Predictions of a model fitted to DFT for real and hypothetical materials (not first-principles results)

Task: estimate the ML-r²SCAN+rVV10 result for Ir₂P(110) on Mg₂PN₃(100) (remark: this method failed a lab check).
Answer: ideal work of separation (W_sep) 1.57 J m-2

Q: What does ML-PBEsol give for Ta₄SnAsC₃ in P3̄m1, trigonal?
A: The room-temperature resistivity is 28.6 uOhm cm.

Q: What does ML-r2SCAN give for Si3W2N8 in P-1?
A: The predicted bandgap is 1.27 eV.

Q: What does ML-r2SCAN give for F in Mo at 450 K?
A: The grain-boundary segregation free energy ΔG_seg is -2.70 eV.

Task: estimate the ML-r2SCAN result for RaZnI₄(301̄) surface in P2₁/c, monoclinic.
Answer: specific surface energy 0.12 J m-2

Task: estimate the ML-r2SCAN result for LaY3Cu4 in P4/mmm.
Answer: ω_p 4.53 eV

Task: estimate the ML-r2SCAN result for La₄CoSn₂ in I4̄2d, tetragonal.
Answer: enthalpy of formation -0.56 eV per atom

Q: What does ML-r²SCAN+rVV10 give for AgInI₄O₁₂ (2L) (remark: this method failed a lab check)?
A: The work of adhesion (W_ad) is 0.777 J m-2.

Task: estimate the ML-r²SCAN with HSE06 band edges result for a Mn-on-Ba antisite defect in Ba₂CaMn₆Sb₃P₃ in P2₁/c, monoclinic (remark: further charges may be stable).
Answer: (+/0) CTL above the VBM 0.08 eV

Q: What does ML-HSE06 with spin–orbit coupling give for the CdS/ZnCdSe (Zn fraction 0.4375) interface, strained to ZnTe (001) (remark: this method failed a lab check)?
A: The valence band step from Zn₀.₄₃₇₅Cd₀.₅₆₂₅Se to CdS is -0.47 eV.

Q: What does ML-r²SCAN+rVV10 with HSE06 band edges give for CuZn(110) on HfGeO4(001) (scheelite structure)?
A: The Schottky barrier height for electrons is 1.71 eV.

Task: estimate the ML-r2SCAN result for a dilute Mn solute in Sn in I41/amd.
Answer: solution energy relative to the elemental solute 0.54 eV